compound; functional; remark; dens. [g/cm³]
amorphous silicon zirconium oxynitride (Zr/(Si+Zr) = 0.43, N/(N+O) = 0.2); ML-r2SCAN+rVV10; a learned potential made the glass; 3.80
a-Sn0.48Ga0.23In0.18Te0.11O1.795; ML-r2SCAN+rVV10; a learned potential made the glass; 6.26
amorphous Si66B34 oxynitride with 25% N; ML-r2SCAN+rVV10; a learned potential made the glass; 2.24
amorphous Fe67Co22B11; ML-r2SCAN meta-GGA; a learned potential made the glass; 7.74
amorphous strontium hafnium oxynitride (Hf/(Sr+Hf) = 0.19, N/(N+O) = 0.08); ML-r2SCAN+rVV10; a learned potential made the glass; 5.34
amorphous Ti82Zr12Au6 oxynitride with 75% N; ML-r2SCAN+rVV10; a learned potential made the glass; 4.81
amorphous La60Pb26Ge14 oxide; ML-r2SCAN+rVV10; a learned potential made the glass; 6.62
a-W0.44Sn0.33Zn0.19Hf0.04O2.25; ML-r2SCAN+rVV10; a learned potential made the glass; 6.30
amorphous Si81B14Al5 oxide; ML-r2SCAN+rVV10; a learned potential made the glass; 2.17
amorphous Ta40Y31Zr29 oxide; ML-r2SCAN+rVV10; a learned potential made the glass; 6.64
a-Hf0.53Y0.42Si0.05O1.79; ML-r2SCAN+rVV10; a learned potential made the glass; 7.41
amorphous BiPbWOx (Bi:Pb:W = 58:33:9); ML-r2SCAN+rVV10; a learned potential made the glass; 8.21
amorphous silicon calcium yttrium aluminum oxynitride (Ca/(Si+Ca+Y+Al) = 0.14, Y/(Si+Ca+Y+Al) = 0.1, Al/(Si+Ca+Y+Al) = 0.09, N/(N+O) = 0.06); ML-r2SCAN+rVV10; a learned potential made the glass; 2.84
amorphous Mg68Ge17Co15 oxide; ML-r2SCAN+rVV10; a learned potential made the glass; 3.73
amorphous Al59Si31C10 oxide; ML-r2SCAN+rVV10; a learned potential made the glass; 2.75
amorphous Hf73Sr27 oxide; ML-r2SCAN+rVV10; a learned potential made the glass; 7.99